Zr₆BaN₉ (Pca2₁) | ML-DFT (r2SCAN) | bulk modulus B 133 GPa
amorphous Ge52In9S30Se9 | ML-r2SCAN+rVV10 (remark: a learned potential made the glass) | elastic modulus (E) 48.8 GPa
MgBaGe₂O₆(001) surface (C2/c), from the bulk band edges | ML-hybrid DFT (HSE06) | VBM depth below vacuum 6.95 eV
Cr₂MgH₃(001) surface (Cmce) | ML-RPBE | RPBE-calculated hydrogen adsorption energy ΔE_H* -0.34 eV